| crystal | space group | case | functional | remark | result |
|---|---|---|---|---|---|
| scandium niobium sulfide Sc4NbS8 | R-3m | - | ML-DFT (r2SCAN) | - | shear modulus 40.8 GPa |
| LaN0.27O1.09 in contact with gallium nitride | - | - | ML-r²SCAN with hybrid band edges | a learned potential made the glass; this method failed a lab check | electron barrier 0.78 eV |
| Zr6Al9Ag4Sn2Te3(100) surface | P4/mmm | - | ML-DFT (r2SCAN) | - | adsorption energy of H by r2SCAN -0.61 eV |
| hafnium silicate with a crystalline W3TiN4 overlayer, with 7 O/nm² at the interface | - | - | ML-DFT (r2SCAN) | a learned potential made the glass; this method failed a lab check | effective work function 5.61 eV |
| interface of strontium germanate with calcium titanate, coherently strained to (001)-oriented Sr0.5Pb0.5Zr0.25Ge0.75O3 | - | - | an ML model of a dielectric-dependent hybrid + spin-orbit coupling | this method failed a lab check | hole barrier from the first layer into the second 0.01 eV |
| two-layer NaAl(OH)4 | - | - | ML-r²SCAN+rVV10 | this method failed a lab check | work of separation 0.504 J/m² |
| Sn(100) on BaSO4(001) (baryte structure) | - | - | ML-r²SCAN+rVV10 with HSE06 band edges | - | electron barrier 4.18 eV |
| sodium molybdenum sulfide Na2MoS4 | I-42m | - | ML-r²SCAN+rVV10 | - | hole mass 1.41 m_e |
| a-Ge0.95Sc0.05O1.747N0.152 | - | - | ML-DFT (r2SCAN) | a learned potential made the glass | formation energy -2.02 eV/atom |
| Cs2LiBr3 | Pnma | (101) surface, from the bulk band edges | ML-r²SCAN+rVV10 | - | ionization energy 5.90 eV |
| SbAl2O4(OH) | P-1 | - | ML-DFT (r2SCAN) | without LO-TO splitting | highest zone-center phonon frequency 3353 cm-1 |
| platinum(100)/monolayer tin disulfide | - | - | ML-r²SCAN+rVV10 with HSE06 band edges | this method failed a lab check | electron barrier 0.40 eV |
| Pb5V3O12F | P-4m2 | - | ML-DFT (r2SCAN) | without LO-TO splitting | highest zone-center phonon frequency 902 cm-1 |
| ordered Cs1.5Na0.5TcN3 | Cmc21 | - | ML-DFT (r2SCAN) | - | electronic permittivity by r2SCAN 4.76 |
| nickel indium germanide Ni2InGe2 | P4/mbm | - | ML-r²SCAN+rVV10 | - | bulk modulus 131 GPa |
| SrFe2SiC(001) surface | Cmcm | - | ML-DFT (r2SCAN) | - | work function 2.69 eV |
| tantalum nitride TaN2 | Fm-3m | (111)-oriented surface | ML-DFT (r2SCAN) | - | surface energy 0.45 J/m2 |
| interface of Ga0.5625In0.4375As with Zn0.9375Mg0.0625S0.3125Se0.6875, coherently strained to (001)-oriented InAs0.3125P0.6875 | - | - | ML-HSE06 + spin-orbit coupling | this method failed a lab check | electron barrier from the first layer into the second 0.60 eV |
| cubic Ca3BiN(110) covered by cubic nickel(111) | - | - | ML-r²SCAN+rVV10 with HSE06 band edges | this method failed a lab check | electron barrier 0.99 eV |
| Pd2Ga on GaAs(001) | - | - | ML-r²SCAN with HSE06 band edges | this method failed a lab check | electron barrier 0.77 eV |
| AgCuSb2O4 | C2221 | - | ML-DFT (r2SCAN) | - | bulk modulus 36.7 GPa |
| potassium silver antimonide KAg4Sb2 | R-3m | - | ML-r²SCAN+rVV10 | - | formation energy -0.14 eV/atom |
| strontium scandium cobalt sulfide SrScCoS3 | P21/m | - | ML-hybrid DFT (HSE06) | - | estimated band gap 1.24 eV |
| Ca2SnS4 | C2/m | interstitial S | ML-r²SCAN with HSE06 band edges | further charges may be stable | transition level above valence band (+1/0) 0.67 eV |